ML-r²SCAN+rVV10 gives Ba2PdAuGe2 (P-6m2) a reflectance at the dip minimum of 28.1 %.